Properties predicted by machine learning for known or invented materials (not simulated directly)

| Compound | Symmetry | System | Method | Remark | Result |
|---|---|---|---|---|---|
| Cs₂UO₂(P₂O₇) | Pmmn | O-site N (NO), under the most favorable growth conditions for the defect | ML-r2SCAN with HSE06 band edges | further charges may be stable | formation energy with Fermi level in mid gap 2.93 eV |
| Nd₃CuSiTe₇ | P6₃ | Cu on the Si site (CuSi), under the most favorable growth conditions for the defect | ML-r2SCAN with HSE06 band edges | further charges may be stable | formation energy with Fermi level in mid gap 0.95 eV |
| RaBi2Ta2O9 | Cmc21 | O vacancy, in the growth that favours it most | ML-r2SCAN with HSE06 band edges | further charges may be stable | formation energy with Fermi level in mid gap -0.10 eV |
| BaHf(BO₃)₂ | R3̄c | Ba-site Ca (CaBa), under the most favorable growth conditions for the defect | ML-r2SCAN with HSE06 band edges | further charges may be stable | formation energy with Fermi level in mid gap 0.87 eV |
| zinc aluminate | Fd3̄m | interstitial Cl atom (Clᵢ), under the most favorable growth conditions for the defect | ML-r2SCAN with HSE06 band edges | further charges may be stable | formation energy with Fermi level in mid gap 7.78 eV |
| La₂SeS₂ | P3̄m1 | S vacancy (VS), under the most favorable growth conditions for the defect | ML-r2SCAN+rVV10 with HSE06 band edges | further charges may be stable | formation energy with Fermi level in mid gap -0.36 eV |
| Tl2SeO3 | P21/c | O vacancy, in the growth that favours it most | ML-r2SCAN+rVV10 with HSE06 band edges | further charges may be stable | formation energy with Fermi level in mid gap 0.93 eV |
| Mg₅P₈ | C2/m | P vacancy (VP), under the most favorable growth conditions for the defect | ML-r2SCAN with HSE06 band edges | further charges may be stable | formation energy with Fermi level in mid gap 1.42 eV |
| HgCd7Te8 | F-43m | N on Te's site, in the growth that favours it most | ML-r2SCAN+rVV10 with HSE06 band edges | further charges may be stable | formation energy with Fermi level in mid gap 3.59 eV |
| Pb₅Hf₃Ti₂O₁₅ | Cm | Pb-site Co (CoPb), under the most favorable growth conditions for the defect | ML-r2SCAN with HSE06 band edges | further charges may be stable | formation energy with Fermi level in mid gap 1.28 eV |
| Ag2CdSiS4 | Pmn21 | interstitial C | an ML model of the study of a defect (r2SCAN, against HSE06's band edges) | further charges may be stable | defect's formation energy in mid-gap, under the growth that favours it 3.55 eV |
| bismuth germanate | I4̄3d | Ge-site Al (AlGe), under the most favorable growth conditions for the defect | ML-r2SCAN with HSE06 band edges | further charges may be stable | formation energy with Fermi level in mid gap -0.22 eV |